# Learned estimates of DFT results for known or invented materials (not calculations)

With ML-r²SCAN+U and HSE06, we obtain for Ti10GeS7O28 (P1) a highest figure of merit for piezoelectric energy harvesting of 2.23 GPa.
Calculations on Be₂GeS₃ (Pm, monoclinic) with ML-r²SCAN+rVV10 and r²SCAN yield a highest figure of merit for piezoelectric energy harvesting of 0.85 GPa.
With ML-r²SCAN+rVV10 and r²SCAN, we obtain for MgGa2TeS3 (P1) a highest figure of merit for piezoelectric energy harvesting of 0.99 GPa.
Calculations on Zn₃GeTe₂F₆ (C2, monoclinic) with ML-r2SCAN meta-GGA yield a highest figure of merit for piezoelectric energy harvesting of 2.16 GPa.
Calculations on RaAlAsO₅ (P3₁21, trigonal) with ML-r2SCAN meta-GGA yield a highest figure of merit for piezoelectric energy harvesting of 1.43 GPa.
Calculations on NaAgSiF6 (P321) with ML-r2SCAN meta-GGA yield a highest figure of merit for piezoelectric energy harvesting of 0.27 GPa.
Calculations on KNdSiSe4 (P21) with ML-r²SCAN+rVV10 and r²SCAN yield a highest figure of merit for piezoelectric energy harvesting of 0.49 GPa.
Calculations on magnesium iodate (P2₁, monoclinic) with ML-r²SCAN+rVV10 and r²SCAN yield a highest figure of merit for piezoelectric energy harvesting of 2.54 GPa.
With ML-r²SCAN+U and HSE06, we obtain for SrMgMnF₆ (P312, trigonal) a highest figure of merit for piezoelectric energy harvesting of 0.42 GPa.
Calculations on ZnB2Te4 (P-42m) with ML-r²SCAN+rVV10 and r²SCAN yield a highest figure of merit for piezoelectric energy harvesting of 0.24 GPa.
With ML-r2SCAN meta-GGA, we obtain for LaSm₃Al₁₂Pb₄O₂₈ (P4̄, tetragonal) a highest figure of merit for piezoelectric energy harvesting of 2.73 GPa.
With ML-r2SCAN meta-GGA, we obtain for Er3CuSnS7 (P63) a highest figure of merit for piezoelectric energy harvesting of 1.92 GPa.
With ML-r2SCAN meta-GGA, we obtain for KAl₇SnAsP₇ (P2₁, monoclinic) a highest figure of merit for piezoelectric energy harvesting of 0.18 GPa.
Calculations on Al2TeS4 (Ama2) with ML-r2SCAN meta-GGA yield a highest figure of merit for piezoelectric energy harvesting of 1.99 GPa.
Calculations on Sr₃ZnNi₂W₂O₁₂ (P1, triclinic) with ML-r²SCAN+U and HSE06 yield a highest figure of merit for piezoelectric energy harvesting of 0.96 GPa.
With ML-r2SCAN meta-GGA, we obtain for SrGaSnH (P3m1) a highest figure of merit for piezoelectric energy harvesting of 0.94 GPa.
Calculations on Tl₂CdSnTe₄ (I4̄2m, tetragonal) with ML-r²SCAN+rVV10 and r²SCAN yield a highest figure of merit for piezoelectric energy harvesting of 0.32 GPa.
With ML-r2SCAN meta-GGA, we obtain for ordered Sn₀.₂₅Ge₀.₅Si₀.₂₅ (I4̄2d, tetragonal) a highest figure of merit for piezoelectric energy harvesting of 0.04 GPa.
With ML-r2SCAN meta-GGA, we obtain for Cs₆Na₂CdGe₄SeS₁₂ (Cm, monoclinic) a highest figure of merit for piezoelectric energy harvesting of 0.26 GPa.
Calculations on Ca₂LuMgGeBiO₉ (P2₁, monoclinic) with ML-r2SCAN meta-GGA yield a highest figure of merit for piezoelectric energy harvesting of 1.35 GPa.
Calculations on Ti₃O₃N₂ (Cm, monoclinic) with ML-r2SCAN meta-GGA yield a highest figure of merit for piezoelectric energy harvesting of 1.92 GPa.
With ML-r2SCAN meta-GGA, we obtain for CuHg2GaS4 (I-42m) a highest figure of merit for piezoelectric energy harvesting of 3.06 GPa.
Calculations on CaAg₂SnS₄ (I222, orthorhombic) with ML-r2SCAN meta-GGA yield a highest figure of merit for piezoelectric energy harvesting of 7.83 GPa.
Calculations on TeFeO₃ (R3c, rhombohedral) with ML-PBEsol+U yield a highest figure of merit for piezoelectric energy harvesting of 23.31 GPa.